Surrogate-model predictions

Nb3B4 (001) grown on Cu3PSe4 (110); ML-r2SCAN+rVV10 (remark: this method failed a lab check: work of separation); interfacial work of separation 2.65 J/m^2
ScTaO4 (010) grown on Sr2Ge (100); ML-r2SCAN+rVV10; interfacial work of separation 1.08 J/m^2
ZrRh3 (111) grown on MoN (11-20); ML-r2SCAN+rVV10; interfacial work of separation 4.42 J/m^2
La2BiO2 (101) grown on NbRh3 (100); ML-r2SCAN+rVV10; interfacial work of separation 2.47 J/m^2
VRh3 (110) grown on BiO2 (100); ML-r2SCAN+rVV10 (remark: this method failed a lab check: work of separation); interfacial work of separation 3.99 J/m^2
CuSe2 (010) grown on Ba3SiO5 (112); ML-r2SCAN+rVV10 (remark: this method failed a lab check: work of separation); interfacial work of separation 0.51 J/m^2
Th (100) grown on Mo5Ge3 (100); ML-r2SCAN+rVV10; interfacial work of separation 2.89 J/m^2
P63/mmc Re(0001) on Pnma BaCu2Se2(001); ML-r2SCAN+rVV10 (remark: this method failed a lab check: work of separation); interfacial work of separation 2.61 J/m^2
LaCuOSe (102) grown on NaBr (100); ML-r2SCAN+rVV10; interfacial work of separation 0.61 J/m^2
ZnCN2 (100) grown on Pb2ZrTiO6 (100) [perovskite (110)]; ML-r2SCAN+rVV10; interfacial work of separation 1.03 J/m^2
VB2 (10-12) grown on Ag2F (10-10); ML-r2SCAN+rVV10; interfacial work of separation 3.28 J/m^2
Cu (001)/scheelite-structured HfGeO4 (001); ML-r2SCAN+rVV10 (remark: this method failed a lab check: a work of adhesion's change between two substrates); interfacial work of separation 1.05 J/m^2